Surrogate-model predictions for known or invented materials.

When amorphous Si24Te67Se9 is calculated with ML-r2SCAN with HSE06's shift (remark: a learned potential made the glass; this method failed a lab check), the predicted E$_{g}$ (Tauc) is 1.0 eV. When a-Si$_{0.63}$Zr$_{0.37}$O$_{2}$ is calculated with ML-r2SCAN with HSE06's shift (remark: a learned potential made the glass; this method failed a lab check), the predicted E$_{g}$ (Tauc) is 5.8 eV. When a-Nb$_{2}$O$_{5}$-ZnO-La$_{2}$O$_{3}$-TiO$_{2}$ (26.4 mol% TiO$_{2}$, 23.6 mol% Nb$_{2}$O$_{5}$ and 15.3 mol% La$_{2}$O$_{3}$, balance ZnO) is calculated with ML-r2SCAN with HSE06's shift (remark: a learned potential made the glass; this method failed a lab check), the predicted E$_{g}$ (Tauc) is 4.3 eV. We ran ML-r2SCAN with HSE06's shift on a-SiO$_{2}$-MgO-ZrO$_{2}$ (23 mol% MgO and 17 mol% ZrO$_{2}$, balance SiO$_{2}$) (remark: a learned potential made the glass; this method failed a lab check) and found that its predicted E$_{g}$ (Tauc) is 5.8 eV.